Estimated by a model fitted to DFT

ceria (CeO2) in Fm-3m, Li on Ce's site next to Sr on Ce's site / ML-predicted HSE06 (remark: shallow levels aren't counted) / transition level above valence band (-2/-3) 1.36 eV
bixbyite In2O3 in Ia-3, F on O's site next to interstitial Cu / surrogate HSE06 (remark: shallow levels aren't counted) / transition level above valence band (+3/+2) 1.03 eV
h-BN in P63/mmc, Mo on B's site next to Zn on B's site / ML-predicted HSE06 (remark: shallow levels aren't counted) / transition level above valence band (+1/0) 1.97 eV
monoclinic HfO2 in P21/c, Si-N pair (Si_O–N_O) / ML-HSE06 (remark: shallow levels aren't counted) / transition level above valence band (+5/+3) 2.17 eV
hexagonal La2O3, Be-I pair (Be_i–I_O) / ML-estimated HSE06 (remark: shallow levels aren't counted) / transition level above valence band (+5/+3) 0.63 eV
wurtzite GaN in P63mc, Hf on Ga's site next to interstitial N / surrogate HSE06 (remark: shallow levels aren't counted) / transition level above valence band (+1/0) 1.7 eV
anatase (TiO2), Nb-Mg pair (Nb_Ti–Mg_Ti) / ML-HSE06 (remark: shallow levels aren't counted) / transition level above valence band (+1/-1) 1.07 eV
GaSb, In-F pair (In_Ga–F_Sb) / estimated HSE06 (remark: shallow levels aren't counted) / transition level above valence band (0/-2) 0.66 eV
2H-WSe2, Sn-Cl pair (Sn_W–Cl_Se) / ML-HSE06 (remark: shallow levels aren't counted) / transition level above valence band (0/-1) 0.24 eV
corundum (Al2O3), vacancy-Ag pair (V_Al–Ag_Al) / ML-estimated HSE06 (remark: shallow levels aren't counted) / transition level above valence band (0/-1) 1.54 eV
alpha-quartz SiO2, Zr-Zn pair (Zr_Si–Zn_Si) / ML-estimated HSE06 (remark: shallow levels aren't counted) / transition level above valence band (-1/-2) 3.1 eV
cubic C in Fd-3m, C-Se pair (C_i–Se_C) / ML-estimated HSE06 (remark: shallow levels aren't counted) / transition level above valence band (+1/0) 1.45 eV
cubic CaF2 in Fm-3m, N-Mg pair (N_i–Mg_Ca) / surrogate HSE06 (remark: shallow levels aren't counted) / transition level above valence band (0/-1) 4.43 eV
GaAs, S-Ge pair (S_As–Ge_Ga) / ML-HSE06 (remark: shallow levels aren't counted) / transition level above valence band (+2/0) 0.93 eV
2H-WS2, Sc-C pair (Sc_W–C_S) / ML-HSE06 (remark: shallow levels aren't counted) / transition level above valence band (0/-1) 0.2 eV
tetragonal SnO, Hf-Ga pair (Hf_Sn–Ga_Sn) / ML-estimated HSE06 (remark: shallow levels aren't counted) / transition level above valence band (+1/0) 0.14 eV
Ge, C-As pair (C_i–As_Ge) / estimated HSE06 (remark: shallow levels aren't counted) / transition level above valence band (+1/0) 0.38 eV
β-Ga2O3 in C2/m, Mo on Ga's site next to P on Ga's site / ML-predicted HSE06 (remark: shallow levels aren't counted) / transition level above valence band (+2/0) 3.64 eV
4H-SiC, Ga-Au pair (Ga_Si–Au_Si) / surrogate HSE06 (remark: shallow levels aren't counted) / transition level above valence band (-2/-3) 2.32 eV
beta-Si3N4 in P63/m, Ag on Si's site next to Lu on Si's site / surrogate HSE06 (remark: shallow levels aren't counted) / transition level above valence band (+1/0) 0.16 eV
rhombohedral LaAlO3 in R-3c, Ni-Na pair (Ni_Al–Na_Al) / surrogate HSE06 (remark: shallow levels aren't counted) / transition level above valence band (-1/-2) 1.36 eV
zinc-blende InP in F-43m, Ga on In's site next to Ga on P's site / ML-estimated HSE06 (remark: shallow levels aren't counted) / transition level above valence band (+2/+1) 0.13 eV
Si, Co-F pair (Co_i–F_Si) / ML-estimated HSE06 (remark: shallow levels aren't counted) / transition level above valence band (+1/0) 0.33 eV
InGaZnO4 in P2/m, Be on In's site next to Y on In's site, an ordered alloy / surrogate HSE06 (remark: shallow levels aren't counted) / transition level above valence band (0/-1) 0.85 eV
cubic ZnSe, B on Zn's site next to interstitial Fe / surrogate HSE06 (remark: shallow levels aren't counted) / transition level above valence band (+2/+1) 1.17 eV
ZnO, Se-Na pair (Se_O–Na_Zn) / estimated HSE06 (remark: shallow levels aren't counted) / transition level above valence band (+3/+1) 0.68 eV
AlN, Co-As pair (Co_i–As_N) / ML-estimated HSE06 (remark: shallow levels aren't counted) / transition level above valence band (+3/+2) 0.73 eV
2H-MoS2 in P63/mmc, O-Hf pair (O_S–Hf_Mo) / estimated HSE06 (remark: shallow levels aren't counted) / transition level above valence band (0/-1) 0.21 eV
monoclinic ZrO2, Co-Be pair (Co_i–Be_Zr) / ML-HSE06 (remark: shallow levels aren't counted) / transition level above valence band (-1/-2) 4.41 eV
HfZrO4 in Pc, Be on Zr's site next to Ti on Zr's site, an ordered alloy / ML-predicted HSE06 (remark: shallow levels aren't counted) / transition level above valence band (-2/-3) 4.17 eV
CdTe, N-Ti pair (N_i–Ti_Cd) / ML-HSE06 (remark: shallow levels aren't counted) / transition level above valence band (+1/0) 1.22 eV
AlAs, Mn-Ge pair (Mn_i–Ge_Al) / surrogate HSE06 (remark: shallow levels aren't counted) / transition level above valence band (+3/+2) 0.03 eV